Surrogate-model predictions

We ran estimated hybrid DFT (HSE06) on a cadmium-for-gallium substitution complexed with a tantalum-for-gallium substitution in wurtzite GaN and found that its pairing energy (> 0 is attractive) for Cd_{Ga}^{-1} + Ta_{Ga}^{+2} -> (Cd_{Ga}–Ta_{Ga})^{+1} is 1.1 eV.
We ran surrogate hybrid DFT (HSE06) on interstitial copper complexed with interstitial potassium in α-quartz SiO2 (P3221) and found that its pairing energy (> 0 is attractive) for Cu_{i}^{-1} + K_{i}^{-1} -> (Cu_{i}–K_{i})^{-2} is 0.01 eV.
We ran ML-estimated hybrid DFT (HSE06) on a phosphorus-for-zirconium substitution complexed with interstitial lithium in monoclinic ZrO2 (P21/c) and found that its pairing energy (> 0 is attractive) for P_{Zr}^{+1} + Li_{i}^{+1} -> (P_{Zr}–Li_{i})^{+2} is 0.53 eV.
When K on Zn's site next to Sn on Zn's site in wurtzite ZnO (P63mc) is calculated with surrogate hybrid DFT (HSE06), the pairing energy (> 0 is attractive) for Fermi level at the valence band maximum is 0.61 eV.
We ran ML-hybrid DFT (HSE06) on interstitial Li next to interstitial N in diamond cubic Si (Fd-3m) and found that its pairing energy (> 0 is attractive) for neutral pair from neutral constituents is 1.66 eV.
When a chlorine-for-oxygen substitution complexed with a tin-for-germanium substitution in argutite (GeO2) is calculated with ML-hybrid DFT (HSE06), the pairing energy (> 0 is attractive) for neutral pair from neutral constituents is -0.2 eV.
We ran ML-estimated hybrid DFT (HSE06) on a scandium-for-aluminum substitution complexed with a titanium-for-aluminum substitution in corundum (Al2O3) and found that its pairing energy (> 0 is attractive) for Fermi level at the valence band maximum is -0.1 eV.
When a nickel-for-hafnium substitution complexed with interstitial vanadium in orthorhombic HfO2 (Pca21) is calculated with ML-hybrid DFT (HSE06), the pairing energy (> 0 is attractive) for Fermi level at the host's own trapped hole's level is 0.47 eV.
When a magnesium-for-silicon substitution complexed with a zirconium-for-silicon substitution in β-Si3N4 is calculated with estimated hybrid DFT (HSE06), the pairing energy (> 0 is attractive) for neutral pair from neutral constituents is 0.55 eV.
We ran ML-hybrid DFT (HSE06) on an aluminum-for-boron substitution complexed with a tin-for-boron substitution in h-BN and found that its pairing energy (> 0 is attractive) for Al_{B}^{-1} + Sn_{B}^{-1} -> (Al_{B}–Sn_{B})^{-2} is 0.32 eV.
When Be on Si's site next to P on Si's site in 3C-SiC (F-43m) is calculated with estimated hybrid DFT (HSE06), the pairing energy (> 0 is attractive) for neutral pair from neutral constituents is 2.37 eV.
We ran ML-hybrid DFT (HSE06) on a manganese-for-indium substitution complexed with interstitial nitrogen in bixbyite In2O3 (Ia-3) and found that its pairing energy (> 0 is attractive) for Mn_{In}^{0} + N_{i}^{0} -> (Mn_{In}–N_{i})^{0} is 0.75 eV.
When a carbon-for-oxygen substitution complexed with a gallium-for-lanthanum substitution in hexagonal La2O3 is calculated with ML-hybrid DFT (HSE06), the pairing energy (> 0 is attractive) for C_{O}^{+6} + Ga_{La}^{0} -> (C_{O}–Ga_{La})^{+6} is 1.53 eV.
When selenium on a lattice site complexed with tin on a lattice site in diamond-cubic Ge (Fd-3m) is calculated with ML-predicted hybrid DFT (HSE06), the pairing energy (> 0 is attractive) for Se_{Ge}^{+2} + Sn_{Ge}^{0} -> (Se_{Ge}–Sn_{Ge})^{+2} is 0.19 eV.
We ran estimated hybrid DFT (HSE06) on a silicon-for-gallium substitution complexed with a titanium-for-gallium substitution in zinc blende GaAs and found that its pairing energy (> 0 is attractive) for Si_{Ga}^{+1} + Ti_{Ga}^{+1} -> (Si_{Ga}–Ti_{Ga})^{+2} is -0.28 eV.
We ran ML-predicted hybrid DFT (HSE06) on an aluminum-for-gallium substitution complexed with a molybdenum-for-gallium substitution in monoclinic Ga2O3 and found that its pairing energy (> 0 is attractive) for Al_{Ga}^{0} + Mo_{Ga}^{+3} -> (Al_{Ga}–Mo_{Ga})^{+3} is -0.08 eV.